Estimates from a network trained on simulations for materials that may not exist (not first-principles results):

## amorphous Fe50Co33Y17
ML-r2SCAN meta-GGA results
remark: a learned potential made the glass
formation energy per atom: 0.05 eV per atom

## MgSnP₂ (magnesium tin phosphide) (Pna2₁), (010) facet
ML-r2SCAN meta-GGA results
E_vac − E_VBM: 5.63 eV

## La₂FeAuTi intermetallic (Cmmm)
ML-r2SCAN meta-GGA results
shear modulus G: 19.4 GPa

## V(110) on KBr(001) (rock salt structure)
ML-r2SCAN+rVV10 with HSE06 band edges results
n-type barrier height: 1.10 eV

## interface of SrSnO₃ with LaScO₃, strained to KNbO₃ (001)
an ML model of a dielectric-dependent hybrid+SOC results
remark: this method failed a lab check
CBO (LaScO₃ relative to SrSnO₃): 2.47 eV

## CaFe₄Ge₃O₁₂ (Im3̄)
ML-r2SCAN+U results
compression modulus: 186 GPa

## a-Bi₂O₃-B₂O₃-La₂O₃ (36 mol% B₂O₃ and 8 mol% La₂O₃, balance Bi₂O₃)
ML-r2SCAN+rVV10 results
remark: a learned potential made the glass
formation energy per atom: -1.96 eV per atom

## orthorhombic LuAP (112)
ML-r2SCAN meta-GGA results
E_vac − E_VBM: 6.66 eV

## Na3MgGeSe3O6 (P-1)
ML-r2SCAN meta-GGA results
electronic dielectric permittivity ε_el (r2SCAN meta-GGA): 3.55

## Pt₂SSn₂Te (P2₁)
ML-r2SCAN+rVV10 results
formation energy from the elements: -0.59 eV per atom

## Mg₂OSb₂Sr₂ (I4/mmm)
ML-r2SCAN and r2SCAN+rVV10 results
ε(0): 17.3

## Cc Cu₂GeS₃ (010) on a P4₂/nmc HfO₂ (100) substrate
ML-r2SCAN+rVV10 results
remark: this method failed a lab check
ideal work of separation (W_sep): 1.34 J/m2